Surrogate-model predictions

{"compound": "CuSe2(010)/FeRh(110) interface", "method": "estimated r²SCAN+rVV10", "work of separation [J/m²]": 2.5}
{"compound": "Cs2ZrCl6(100)/AgAlTe2(110) interface", "method": "estimated r²SCAN+rVV10", "work of separation [J/m²]": 0.2}
{"compound": "NbPd3(101)/SrBi2O4(100) interface", "method": "estimated r²SCAN+rVV10", "remark": "this method failed a lab check: work of separation", "work of separation [J/m²]": 1.8}
{"compound": "PdS2(001)/SiS2(010) interface", "method": "estimated r²SCAN+rVV10", "work of separation [J/m²]": 0.3}
{"compound": "PtSe2(0001)/4H SiC(0001)B interface", "method": "estimated r²SCAN+rVV10", "remark": "this method failed a lab check: work of separation", "work of separation [J/m²]": 0.8}
{"compound": "K2SnCl6(110)/Bi2S3(100) interface", "method": "estimated r²SCAN+rVV10", "work of separation [J/m²]": 0.2}
{"compound": "trigonal La2O3(0001)/Ba2NF(0001) interface", "method": "estimated r²SCAN+rVV10", "work of separation [J/m²]": 0.9}
{"compound": "Im-3m Ta(110) on P63/mmc Hf2S(10-10)", "method": "estimated r²SCAN+rVV10", "work of separation [J/m²]": 3.2}
{"compound": "TiSi2(010) [Cmcm]/YPo(100) interface", "method": "estimated r²SCAN+rVV10", "work of separation [J/m²]": 1.9}
{"compound": "Nb5Te4(110)/Nb5B6(010) interface", "method": "estimated r²SCAN+rVV10", "work of separation [J/m²]": 2.3}
{"compound": "Ia-3 Sc2O3(100) on Fd-3m ZnAl2S4(100)", "method": "estimated r²SCAN+rVV10", "work of separation [J/m²]": 2.1}
{"compound": "Be(0001) on PbO(001) (litharge structure)", "method": "estimated r²SCAN+rVV10", "remark": "this method failed a lab check: a work of adhesion's change between two substrates", "work of separation [J/m²]": 0.4}